EuB2O4(OH) in P31 was studied in ML-hybrid DFT (HSE06), where its estimated smallest same-k valence-to-conduction gap with SOC equals 2.9 eV.
C4H20I8N2S4Sb2 in P21/c was studied in ML-r2SCAN+rVV10, where its estimated smallest same-k valence-to-conduction gap with SOC equals 1.9 eV.
Within ML-r2SCAN+rVV10, K10Rb5At12ClF2 in Cc is found to have an estimated smallest same-k valence-to-conduction gap with SOC of 2.6 eV.
Within ML-hybrid DFT (HSE06), NaSb(TeO4)2 in P-1 is found to have an estimated smallest same-k valence-to-conduction gap with SOC of 3.4 eV.
Within ML-hybrid DFT (HSE06), LiY2SbS5 in Pc is found to have an estimated smallest same-k valence-to-conduction gap with SOC of 2.0 eV.
Within ML-DFT (r2SCAN), Fr3NaTe2O8 in P-3m1 is found to have an estimated smallest same-k valence-to-conduction gap with SOC of 3.5 eV.
Within ML-r2SCAN+rVV10, Ba4SbPO in I4mm is found to have an estimated smallest same-k valence-to-conduction gap with SOC of 0.8 eV.
Within ML-r2SCAN+rVV10, Cs3Ce2AcSe6 in C2/m is found to have an estimated smallest same-k valence-to-conduction gap with SOC of 0.9 eV.
Ca3PbBr8 in R-3m was studied in ML-r2SCAN+rVV10, where its estimated smallest same-k valence-to-conduction gap with SOC equals 3.3 eV.
Cs4Ca4Bi2Sb3As3 in Cm was studied in ML-r2SCAN+rVV10, where its estimated smallest same-k valence-to-conduction gap with SOC equals 0.8 eV.
Cs4Ca4NpI5Cl10 in P1 was studied in ML-hybrid DFT (HSE06), where its estimated smallest same-k valence-to-conduction gap with SOC equals 3.4 eV.
RuGeO4 in P21/c was studied in ML-GW (G0W0 from r2SCAN), where its estimated smallest same-k valence-to-conduction gap with SOC equals 1.3 eV.
Within ML-r2SCAN+rVV10, TlMgSbF6 in P312 is found to have an estimated smallest same-k valence-to-conduction gap with SOC of 4.3 eV.
Ba3SnBr8 in I4/mmm was studied in ML-r2SCAN+rVV10, where its estimated smallest same-k valence-to-conduction gap with SOC equals 3.6 eV.
Within ML-r2SCAN+rVV10, KTlIn2Se2I2 in Amm2 is found to have an estimated smallest same-k valence-to-conduction gap with SOC of 1.7 eV.
Within ML-DFT (r2SCAN), KLi2AlPb5O14 in C2/m is found to have an estimated smallest same-k valence-to-conduction gap with SOC of 1.3 eV.
ordered Na0.5Li0.5YTe2 in P2/m was studied in ML-hybrid DFT (HSE06), where its estimated smallest same-k valence-to-conduction gap with SOC equals 1.5 eV.
Within ML-hybrid DFT (HSE06), MgGa2Se4 in P-42m is found to have an estimated smallest same-k valence-to-conduction gap with SOC of 2.1 eV.
CaGeS2 in P63/mmc was studied in ML-GW (G0W0 from r2SCAN), where its estimated smallest same-k valence-to-conduction gap with SOC equals 2.1 eV.
Within ML-DFT (r2SCAN), K4In2Cu2Si2O13 in Pna21 is found to have an estimated smallest same-k valence-to-conduction gap with SOC of 1.1 eV.
Cs2BaTe2 in Ibam was studied in ML-hybrid DFT (HSE06), where its estimated smallest same-k valence-to-conduction gap with SOC equals 2.7 eV.
Pb2(SbCl6)(HCl2)Cl2 in P-1 was studied in ML-r2SCAN+rVV10, where its estimated smallest same-k valence-to-conduction gap with SOC equals 2.8 eV.
Within ML-hybrid DFT (HSE06), ordered Na0.75Cs0.25Br in Cmmm is found to have an estimated smallest same-k valence-to-conduction gap with SOC of 5.2 eV.
Within ML-r2SCAN+rVV10, Ag2SrPbBr6 in R3 is found to have an estimated smallest same-k valence-to-conduction gap with SOC of 2.6 eV.